Surrogate-model predictions

β-Ga2O3, Lu_Ga-Sn_Ga complex
functional: surrogate HSE06
binding energy with pair and constituents neutral: -0.04 eV

monoclinic HfO2 [P21/c], S_O-Y_Hf pair
functional: estimated HSE06
charge-conserving binding energy for S_O(-1) + Y_Hf(-1) → S_O–Y_Hf(-2): 0.11 eV

silicon, extra C atom between lattice sites in the first coordination shell of an interstitial Cu atom
functional: ML-predicted HSE06
binding energy of the neutral pair: 1.4 eV

Si2N2O [Cmc21], P on Si's site next to S on N's site
functional: estimated HSE06
fixed-charge binding energy for P_Si(-1) + S_N(+1) → P_Si–S_N(0): 2.28 eV

rhombohedral LaAlO3, nearest-neighbour configuration of Ca at a site normally held by Al and Fe substituting for Al
functional: estimated HSE06
pair binding energy for a Fermi level at the valence band's top: -0.18 eV

antiferrodistortive SrTiO3, Nb replacing a Sr atom paired with Zr at a Sr site
functional: ML-predicted HSE06
binding energy with pair and constituents neutral: 0.09 eV

cubic BN, Ti substituting for B next to a N interstitial
functional: ML-predicted HSE06
pair binding energy (Ti_B(0) + N_i(-1) → Ti_B–N_i(-1)): 1.83 eV

alpha-quartz SiO2 [P3221], nearest-neighbour configuration of the P-on-O substitution and Ca occupying one Si site
functional: estimated HSE06
binding energy (positive if they attract) (Ca_Si(0) + P_O(+1) → Ca_Si–P_O(+1)): 5.82 eV

wurtzite AlN, complex of a vacancy on the N sublattice and Fe substituting for Al at nearest-neighbour separation
functional: ML-HSE06
energy gain upon Fe_Al(-1) + v_N(0) → Fe_Al–v_N(-1): 1.79 eV

HfZrO4 [Pc], substitutional P on the Zr sublattice next to a H interstitial, an ordered alloy
functional: estimated HSE06
binding energy (positive if they attract) (P_Zr(+1) + H_i(+1) → P_Zr–H_i(+2)): 0.58 eV

baddeleyite (ZrO2), nearest-neighbour configuration of substitutional I on the O site and the O_Zr substitutional defect
functional: ML-predicted HSE06
binding energy (positive if they attract) (I_O(+1) + O_Zr(0) → I_O–O_Zr(+1)): 2.14 eV

zinc-blende GaAs [F-43m], Be on the Ga site next to F on the As site
functional: ML-estimated HSE06
complex binding energy, Be_Ga(-1) + F_As(+2) → Be_Ga–F_As(+1): 1 eV

wurtzite ZnO, La on the Zn sublattice with S substituting for O as its nearest neighbour
functional: surrogate HSE06
binding energy of the pair in charge state +1: -0.16 eV

wurtzite GaN [P63mc], complex of As replacing a N atom and interstitial Fe
functional: ML-estimated HSE06
binding energy (positive if they attract) (As_N(0) + Fe_i(+1) → As_N–Fe_i(+1)): 0.23 eV

crystalline InGaZnO4, with Ga and Zn ordered in rows, complex of Ca on the Ga site and a Co atom at an interstitial site
functional: estimated HSE06
binding energy evaluated at the valence band's top: 0.63 eV

zircon, ZrSiO4, one Ca atom in place of a host Si atom adjacent to the O_i defect
functional: estimated HSE06
binding energy associated with Ca_Si(0) + O_i(+1) → Ca_Si–O_i(+1): 1.74 eV

theta-Al2O3, nearest-neighbour pair of the C-on-O substitution and interstitial Cu
functional: estimated HSE06
complex binding energy, C_O(0) + Cu_i(+2) → C_O–Cu_i(+2): 1.02 eV

4H-SiC [P63mc], nearest-neighbour pair of substitutional Ti on the Si site and a single In atom replacing C
functional: estimated HSE06
charge-conserving binding energy for In_C(0) + Ti_Si(0) → In_C–Ti_Si(0): 0.77 eV

cubic Sc2O3 [Ia-3], phosphorus substituting for oxygen beside a molybdenum atom occupying a scandium site
functional: ML-estimated HSE06
E_B (neutral): 3 eV

germanium, Pd on Ge's site next to interstitial K
functional: ML-predicted HSE06
pair binding energy at total charge 0: 0.49 eV

zinc-blende ZnSe, vacancy of Se next to interstitial Zn
functional: surrogate HSE06
binding energy (Fermi level at the conduction band's bottom): 2.11 eV

diamond (C), complex of substitutional aluminum on the carbon sublattice and a Mo_C substitution
functional: ML-predicted HSE06
pair binding energy at total charge -1: 0 eV

wurtzite BeO [P63mc], substitutional Si on the O sublattice beside Mo substituting for Be
functional: surrogate HSE06
defect-pair binding energy for Mo_Be(+2) + Si_O(0) → Mo_Be–Si_O(+2): 2.41 eV

bixbyite Y2O3, Ta on the Y sublattice and Al at a site normally held by Y side by side
functional: ML-HSE06
binding energy (positive if they attract) (Al_Y(0) + Ta_Y(+2) → Al_Y–Ta_Y(+2)): 0.46 eV

beta-Si3N4 [P63/m], nearest-neighbor pair of Sr substituting for Si and B in place of one Si atom
functional: estimated HSE06
binding energy (positive if they attract) (Fermi level at the conduction band's bottom): -0.58 eV

hafnon, HfSiO4, nearest-neighbour pair of the Re_Hf substitutional defect and the Si-on-Hf substitution
functional: surrogate HSE06
charge-conserving binding energy for Re_Hf(0) + Si_Hf(0) → Re_Hf–Si_Hf(0): 0.21 eV

α-SnO [P4/nmm], La on the Sn sublattice directly beside the Na-on-Sn substitution
functional: ML-predicted HSE06
binding energy for La_Sn(-1) + Na_Sn(-1) → La_Sn–Na_Sn(-2): -0.11 eV